{"formula": "protactinium iron silicide (Pa2Fe3Si)", "sg": "P63/mmc", "xc": "ML-r2SCAN", "plasma frequency along the direction where it is lowest [eV]": 2.03}
{"formula": "Sr9Sn3S2O", "sg": "F-43m", "xc": "ML-r2SCAN+rVV10", "frequency of the highest phonon mode [1/cm]": 324}
{"formula": "Ca2BPdO6", "sg": "P21/c", "xc": "ML-r2SCAN", "⟨ω_ph⟩ [1/cm]": 405}
{"formula": "SrSe (100) [Fm-3m]/W (100) [Im-3m]", "xc": "ML-r2SCAN+rVV10", "shortest nearest-neighbor distance across the interface [Å]": 2.69}
{"formula": "scandium iridium boride (ScIr5B2)", "sg": "Immm", "xc": "ML-r2SCAN", "unscreened plasma energy (minimum over polarisation directions) [eV]": 3.97}
{"formula": "Mn2V3Si4", "sg": "P21/c", "xc": "ML-r2SCAN", "optical dielectric constant (imaginary part, 633 nm)": 19.7}
{"formula": "Mn5V2NO3", "sg": "P-3m1", "xc": "ML-r2SCAN", "spontaneous magnetization [T]": 0.004}
{"formula": "tantalum titanium copper nitride (Ta4Ti7Cu2N5)", "sg": "P4/mmm", "xc": "ML-r2SCAN", "second-order elastic constant C11 [GPa]": 409}
{"formula": "CaTi2O4 (001) [Cmcm]/La (0001) [P63/mmc]", "xc": "ML-r2SCAN+rVV10", "contact potential [eV]": -0.53}
{"formula": "copper magnesium aluminum telluride (CuMg2AlTe4)", "sg": "I-42m", "xc": "ML-r2SCAN+rVV10", "vibrational free energy at 50 K [meV/atom]": 28.5}
{"formula": "La-Mg-Al compound LaMgAl2", "sg": "R-3m", "xc": "ML-r2SCAN", "K/μ": 1.36}
{"formula": "Ti-V compound Ti3V", "sg": "Fm-3m", "xc": "ML-r2SCAN", "electron spin polarisation at ε_F [%]": -18}
{"formula": "SbOCl3", "sg": "Cmcm", "xc": "ML-r2SCAN+rVV10", "predicted direct band gap with SOC [eV]": 2.06}
{"formula": "NiRhCuAl", "sg": "F-43m", "xc": "ML-r2SCAN", "cohesive energy [eV/atom]": 4.89}
{"formula": "FrBrF2", "sg": "R-3m", "xc": "ML-r2SCAN+SOC", "conduction-band spin splitting [meV]": 0.0}
{"formula": "C18H28CuF2N4O6", "sg": "P-1", "xc": "ML-r2SCAN+rVV10", "gap to the next-higher conduction band in the same spin channel [eV]": 1.27}
{"formula": "Sr3TeO6", "sg": "P21/c", "xc": "ML-r2SCAN+SOC", "SOC-induced valence-band spin splitting [meV]": 0.00}
{"formula": "AlP–In0.4375Al0.3125Ga0.25As0.0625Sb0.9375 heterointerface (substrate: In0.125Al0.875Sb(001))", "xc": "ML-HSE06+SOC", "predicted E_g(AlP) [eV]": 0.501}
{"formula": "bismuth thulium oxide (BiTmO3)", "sg": "Pnma", "xc": "ML-r2SCAN", "valence-band separation E_v1 − E_v2 [eV]": 0.004}
{"formula": "Ni2SrRhO6", "sg": "P-1", "xc": "ML-r2SCAN", "isochoric specific heat capacity (298 K) [J g⁻¹ K⁻¹]": 0.479}
{"formula": "Ti2Pd2N2ZnAl", "sg": "P-4m2", "xc": "ML-r2SCAN", "cohesive energy [eV/atom]": 5.08}
{"formula": "wesselsite (strontium copper tetrasilicate)", "xc": "ML-HSE06", "α_el [Å³ per formula unit]": 17.1}
{"formula": "Ti-Cu-Au compound Ti3Cu2Au", "sg": "P4mm", "xc": "ML-r2SCAN", "colour parameter L*": 80.1}
{"formula": "interface between TaCr2 and AlSb (001)", "xc": "ML-r2SCAN with HSE06 band edges", "remark": "this method failed a lab check", "Schottky barrier to the valence band [eV]": 0.52}
{"formula": "Cu-Au-Zn-Al compound CuAu4ZnAl2", "sg": "R-3m", "xc": "ML-r2SCAN", "universal anisotropy": 13.2}
{"formula": "Sr-La-Rh compound SrLa3Rh8", "sg": "R3m", "xc": "ML-r2SCAN", "ΔE_f with SOC [eV/atom]": -0.62}
{"formula": "Zn2Ir3Ge2", "sg": "R-3m", "xc": "ML-r2SCAN", "longitudinal speed of sound [km/s]": 4.37}
{"formula": "bismuth zirconium fluoride (BiZr3F15)", "sg": "P-1", "xc": "ML-r2SCAN shifted to the HSE06 gap", "predicted absorption onset relative to the band gap [eV]": 0.116}
{"formula": "Sc-W-Mn compound Sc2WMn3", "sg": "P63/mmc", "xc": "ML-r2SCAN", "remark": "probably metallic, and in good metals electrons carry most of the heat", "glass limit of κ_lat [W/(m·K)]": 0.87}
{"formula": "Sn-In compound Sn6In", "sg": "P4/mmm", "xc": "ML-r2SCAN", "cohesive energy [eV/atom]": 2.96}
{"formula": "Sb2Te2O5(TeO3)2", "sg": "P21/c", "xc": "ML-r2SCAN", "atomisation energy per atom including spin-orbit effects [eV/atom]": 3.69}
{"formula": "BiOF (001) [P4/nmm]/Li2Se (110) [Fm-3m]", "xc": "ML-r2SCAN+rVV10", "interfacial dipole energy [eV]": -0.76}